ML-DFT (r2SCAN) gives Si/Sc site exchange in scandium silicide (Sc$_{4}$Si$_{3}$) [I-43d, cubic] (charge: 0) a site-exchange energy for two neighboring atoms of 4.78 eV.

ML-DFT (r2SCAN) gives Ag/Al site exchange in silver aluminum oxide (AgAlO$_{2}$) [I-42d, tetragonal] (charge: 0) a site-exchange energy for two neighboring atoms of 3.46 eV.

ML-DFT (r2SCAN) predicts that Ge/Al site exchange in AlFeMg$_{3}$GeO$_{8}$ [R3m, rhombohedral] (charge: 0) has a site-exchange energy for two neighboring atoms of 0.12 eV.

ML-DFT (r2SCAN) predicts that Zn/Ni site exchange in nickel zinc phosphide (NiZnP$_{2}$) [Cmcm, orthorhombic] (charge: 0) has a site-exchange energy for two neighboring atoms of 0.94 eV.

ML-DFT (r2SCAN) gives C/Si site exchange in SiC [P3m1, trigonal] (charge: 0) a site-exchange energy for two neighboring atoms of 5.76 eV.

ML-DFT (r2SCAN) gives Co and Ga on each other's sites in Mn2Co4Ga [Amm2] (charge: 0) a site-exchange energy for two neighboring atoms of 0.03 eV.

ML-r²SCAN+rVV10 predicts that S and Ta on each other's sites in TaNbFeS6 [Cm] (charge: 0) has a site-exchange energy for two neighboring atoms of 4.45 eV.

ML-DFT (r2SCAN) gives Ti and Sr on each other's sites in Sr7Ca2Ti3O15 [C2/c] (charge: 0) a site-exchange energy for two neighboring atoms of 3.06 eV.